Calculated results with some random noise added

Task: estimate the approximate HSE06 result for an Y(Hf)-Ba(Hf) pair in monoclinic hafnium oxide (remark: Ba_Hf–Y_Hf(0) has rearranged away from the named sites; the host may rearrange around Ba_Hf–Y_Hf(0); Ba_Hf–Y_Hf(-1) has rearranged away from the named sites; the host may rearrange around Ba_Hf–Y_Hf(-1)).
Answer: transition level above valence band (0/-1) 0.76 eV

Task: estimate the approximate HSE06 result for N on O's site next to a vacancy of Al in α-Al2O3 (space group R-3c) (remark: N_O–v_Al(+1) can rearrange into a lower defect; N_O–v_Al can rearrange into a lower defect).
Answer: transition level above valence band (+1/0) 2.55 eV

Task: estimate the approximate HSE06 result for a Zr(Y)-Al(Y) pair in cubic yttrium oxide.
Answer: binding energy (positive if they attract) (Al_Y(0) + Zr_Y(0) → Al_Y–Zr_Y(0)) 0.21 eV

Task: estimate the approximate HSE06 result for a Ti(Ga)-N(O) pair in beta-gallium oxide (space group #12) (remark: N_O–Ti_Ga(+5) may not be converged; the host may rearrange around N_O–Ti_Ga(+5)).
Answer: binding energy (positive if they attract) (N_O(+4) + Ti_Ga(+1) → N_O–Ti_Ga(+5)) -1.96 eV